Machine-learning estimates, not calculations

R-3c NdAlO3(11-20) on Pna21 LiB3O5(100) by ML-estimated r2SCAN+rVV10 => interface separation energy 1.6 J m⁻²
Pm-3m NdCd(110) on P4/mmm TiAl(110) by ML-estimated r2SCAN+rVV10 => interface separation energy 2.2 J m⁻²
C2/m NbSb2(20-1) on Fd-3m Bi2Ru2O7(100) by ML-estimated r2SCAN+rVV10 => interface separation energy 1.3 J m⁻²
C2/m BiSe2(10-1) on P63/m PrBr3(10-10) by ML-estimated r2SCAN+rVV10 => interface separation energy 0.3 J m⁻²
R-3c Ti2O3(01-12) on P63mc MoN(11-20) by ML-estimated r2SCAN+rVV10 => interface separation energy 3.3 J m⁻²
Fd-3m ScNi2(111) on P-3m1 Ta2C(0001) by ML-estimated r2SCAN+rVV10 => interface separation energy 5.2 J m⁻²
Sn-terminated Ti2SnC(0001) (211 MAX type)–K(110) interface by ML-estimated r2SCAN+rVV10 (remark: this method has passed no lab check, and failed one on pairs that react) => work of interfacial separation per unit area 1.3 J m⁻²
CuInS2(101) [I-42d]/RbO(001) [Immm] interface by ML-estimated r2SCAN+rVV10 => interface separation energy 0.4 J m⁻²
MoO2(010) [P21/c]/PrOI(001) [P4/nmm] interface by ML-estimated r2SCAN+rVV10 (remark: this method failed a lab check: work of separation) => interface separation energy 0.2 J m⁻²
GeS(100) [Pnma]/ZnAs(001) [Pbca] interface by ML-estimated r2SCAN+rVV10 => interface separation energy 0.4 J m⁻²
VSi2(0001) (C40 type)–Rh(001) interface by ML-estimated r2SCAN+rVV10 (remark: this method has passed no lab check, and failed one on pairs that react) => work of interfacial separation per unit area 5.5 J m⁻²
TaB2(10-11) [P6/mmm]/WS2(0001) [P63/mmc] interface by ML-estimated r2SCAN+rVV10 (remark: this method failed a lab check: work of separation) => interface separation energy 0.4 J m⁻²